Surrogate-model predictions

Compound; Theory; Remark; Work of separation [J/m^2]
orthorhombic Ti3B4(001)/hexagonal MoP(10-10); ML-predicted r2SCAN+rVV10; -; 4.32
cubic YPt2(111)/cubic Be2C(111); ML-predicted r2SCAN+rVV10; this method failed a lab check: work of separation; 1.97
Fm-3m Ir(111) on P63/mmc Na3Sb(0001); ML-predicted r2SCAN+rVV10; this method failed a lab check: work of separation; 1.45
I4/mmm In(101) on R-3m RbLaS2(0001); ML-predicted r2SCAN+rVV10; this method failed a lab check: work of separation; 0.21
orthorhombic IrGe(001)/cubic Nb3Au(100); ML-predicted r2SCAN+rVV10; -; 3.96
tetragonal NbRu(110)/cubic MgCu2(100); ML-predicted r2SCAN+rVV10; -; 3.36
tetragonal CuAl2(110)/cubic PaN(111); ML-predicted r2SCAN+rVV10; -; 3.03
C2/m CuAl(10-1) on Pm-3m LiTl(111); ML-predicted r2SCAN+rVV10; -; 1.77
cubic LaZn(110)/tetragonal Tb2O2Te(103); ML-predicted r2SCAN+rVV10; this method failed a lab check: work of separation; 1.43
Fm-3m PbSe(110) on P-4m2 AlInAs2(100) [zincblende (110)]; ML-predicted r2SCAN+rVV10; -; 1.02
monoclinic Cu2SiSe3(010)/tetragonal ZnGeP2(110); ML-predicted r2SCAN+rVV10; -; 1.63
hexagonal Zr(10-10)/cubic LuRh2(110); ML-predicted r2SCAN+rVV10; -; 4.44
hexagonal LiPd(10-11)/tetragonal CuAl2(101); ML-predicted r2SCAN+rVV10; -; 2.67
tetragonal NbAs(001)/monoclinic Ba3As14(010); ML-predicted r2SCAN+rVV10; this method failed a lab check: work of separation; 2.35
cubic HoTl(111)/rhombohedral RbLuS2(0001); ML-predicted r2SCAN+rVV10; this method failed a lab check: work of separation; 0.34
cubic FeNi3(111)/cubic VH2(111); ML-predicted r2SCAN+rVV10; -; 3.62
tetragonal YSi2(103)/orthorhombic RuAl2(111); ML-predicted r2SCAN+rVV10; this method failed a lab check: work of separation; 2.29
Fm-3m Th(100) on Pm-3m LiTl(100); ML-predicted r2SCAN+rVV10; -; 2.24
trigonal SiTe2(10-10)/cubic LaMg3(110); ML-predicted r2SCAN+rVV10; -; 1.75
tetragonal Pt2Si(100)/cubic BaO(100); ML-predicted r2SCAN+rVV10; this method failed a lab check: work of separation; 0.94
P63/mmc AuSn(10-10) on R-3c GaF3(11-20); ML-predicted r2SCAN+rVV10; this method failed a lab check: work of separation; 0.48
I4/mmm MoSi2(101) on I4/mcm Ta2Si(211); ML-predicted r2SCAN+rVV10; -; 3.78
Sr(111) on Nb2O5(111) (B-type pentoxide structure); ML-predicted r2SCAN+rVV10; this method failed a lab check: a work of adhesion's change between two substrates; 1.86
tetragonal IrO2(100)/tetragonal BaMoO4(112); ML-predicted r2SCAN+rVV10; this method failed a lab check: work of separation; 1.14